Estimates for ideal, clean interfaces

compound; theory; remark; ideal work of separation [J/m2]
defect chalcopyrite ZnAl₂Te₄(100)/cubic LiBr(100); ML-estimated r²SCAN+rVV10; -; 0.15
tetragonal Mo₂N(100)/tetragonal WSi₂(001); ML-estimated r²SCAN+rVV10; -; 3.38
tetragonal FePd(001)/monoclinic Al₂O₃(100); ML-estimated r²SCAN+rVV10; this method failed a lab check: work of separation; 1.27
MoB(110)–Cd(0001) interface; ML-estimated r²SCAN+rVV10; this method has passed no lab check, and failed one on pairs that react; 1.89
rhombohedral AlF₃(011̄2)/tetragonal PtS(101); ML-estimated r²SCAN+rVV10; -; 0.38
orthorhombic CaSnO₃(010)/cubic AlP(100); ML-estimated r²SCAN+rVV10; -; 2.41
B1 CdO(100)/orthorhombic Ba₂ZnAs₂(010); ML-estimated r²SCAN+rVV10; -; 0.83
SnO(001)–Sc(0001) interface; ML-estimated r²SCAN+rVV10; this method failed a lab check: a work of adhesion's change between two substrates; 1.25
Cmcm TiSi2(010) on Immm K2PtS2(001); ML-estimated r²SCAN+rVV10; this method failed a lab check: work of separation; 0.44
tetragonal SnF₄(001)/tetragonal Cu₂CdGeSe₄(001); ML-estimated r²SCAN+rVV10; -; 0.33
rhombohedral PdCoO₂(011̄2)/orthorhombic CaAg(001); ML-estimated r²SCAN+rVV10; -; 2.22
hexagonal V₂AlC(0001)/chalcopyrite AgAlTe₂(103); ML-estimated r²SCAN+rVV10; this method failed a lab check: work of separation; 2.57
orthorhombic Pd₃Te₂(110)/bct In(110); ML-estimated r²SCAN+rVV10; -; 1.71
P42/mnm MoO2(100) on Pnma GeSe(100); ML-estimated r²SCAN+rVV10; this method failed a lab check: work of separation; 0.36
Fm-3m ScB12(111) on P6/mmm NbB2(0001); ML-estimated r²SCAN+rVV10; -; 7.78
orthorhombic Ru₅Si₃(110)/cubic Mg₂Ge(111); ML-estimated r²SCAN+rVV10; this method failed a lab check: work of separation; 2.52
P41212 TeO2(101) on Pnma SrCaSi(100); ML-estimated r²SCAN+rVV10; -; 2.4
cubic RuAl(111)/orthorhombic perovskite YScO₃(110); ML-estimated r²SCAN+rVV10; this method failed a lab check: work of separation; 1.81
P212121 GeF2(101) on Pmc21 AlGaN2(010) [wurtzite (10-10)]; ML-estimated r²SCAN+rVV10; -; 1.25
Pd(001) on LiTaO3(11−20) (lithium niobate structure); ML-estimated r²SCAN+rVV10; this method failed a lab check: a work of adhesion's change between two substrates; 1.12
cubic LuRh₂(110)/orthorhombic V₂B₃(010); ML-estimated r²SCAN+rVV10; -; 4.65
orthorhombic Pt₂Ge₃(100)/CsCl-type VTc(110); ML-estimated r²SCAN+rVV10; -; 3.52
rutile-structured GeO₂(100)–AgMg(110) interface; ML-estimated r²SCAN+rVV10; this method failed a lab check: a work of adhesion's change between two substrates; 1.4
B1 HoAs(100)/monoclinic Pt₃Si(110); ML-estimated r²SCAN+rVV10; -; 2.2
hexagonal Co(0001)/bcc Cs(100); ML-estimated r²SCAN+rVV10; -; 1.06
Ni₂Si(210)–Ca(111) interface; ML-estimated r²SCAN+rVV10; this method has passed no lab check, and failed one on pairs that react; 2.41
cubic BaSnO₃(100)/half-Heusler NbFeSb(100); ML-estimated r²SCAN+rVV10; -; 2.43
cubic VN(100)/face-centered cubic Pb(100); ML-estimated r²SCAN+rVV10; -; 0.8
α-CaF₂(110)/cubic Cs₂TeCl₆(110); ML-estimated r²SCAN+rVV10; -; 0.2
YSi(010)–Ca(111) interface; ML-estimated r²SCAN+rVV10; this method has passed no lab check, and failed one on pairs that react; 1.21
face-centered cubic Th(110)/hexagonal Co(101̄0); ML-estimated r²SCAN+rVV10; -; 3.83
CrSi2-type TaGe₂(0001)/rhombohedral CaCN₂(112̄0); ML-estimated r²SCAN+rVV10; this method failed a lab check: work of separation; 1.32